Estimates, from a fitted model

For each compound: ML-estimated band-gap energy [eV]; ML-estimated thermal conductivity [W m⁻¹ K⁻¹]; ML-estimated shear modulus [gigapascals]
Cr<sub>2</sub>K<sub>3</sub>P<sub>3</sub>O<sub>12</sub> = 2.9 3.0 42.0
NaKF<sub>2</sub>Se<sub>8</sub> = 2.1 0.8 8.7
Sr2Ca4CdO7 = 4.9 3.1 64
Bi<sub>4</sub>CrTi<sub>6</sub>O<sub>14</sub> = 1.1 1.9 49.6
ZrW<sub>1.9</sub>Mo<sub>0.1</sub>O<sub>8</sub> = 3.9 3.9 30.2
La2Hf0.88Zr1.12O7 = 4.8 1.7 87
Cs<sub>0.1</sub>K<sub>0.9</sub>TbSe<sub>4</sub> = 1.7 1.1 18.4
Cs<sub>3</sub>AsW<sub>3</sub>O<sub>13</sub> = 3.5 1.1 24.8
Sr3Si6(NO6)2 = 6.3 2.4 53
SnBa<sub>2</sub>Te<sub>4</sub> = 1.0 0.62 11.0
Hg0.5Pb0.32S0.5Se0.68 = 1.4 0.48 13.1
Fe4GeS8 [F-43m] = 0.64 3.3 35.4
Pr2Fe0.16B1.84TeO9 = 2.9 2.8 51
HfNF = 3.3 6.2 92
Dy2HgO4 = 3.4 2.7 44.9
Nd<sub>3</sub>NiGa<sub>0.5</sub>In<sub>0.5</sub>S<sub>7</sub> = 1.7 1.2 30.7
Zn<sub>5.97</sub>Mg<sub>0.03</sub>O<sub>5</sub>Cl<sub>2</sub> = 3.7 4.9 27.4
KBi<sub>3</sub>CuSe<sub>6</sub> = 0.52 0.53 16.4
CeTbS<sub>3</sub> = 1.3 1.2 36.6
Mg<sub>1.5</sub>Zr<sub>0.5</sub>O<sub>2</sub> = 3.6 20 114
Al0.06In0.94Sb = 0.33 6.0 22.5
Ag<sub>2</sub>PtCs<sub>2</sub>Se<sub>4</sub> = 1.5 0.43 9.0
La<sub>0.75</sub>Pr<sub>0.25</sub>N<sub>0.94</sub> = 1.3 2.3 58
Ca<sub>2.79</sub>Fe<sub>0.21</sub>O<sub>4</sub> = 2.7 4.9 56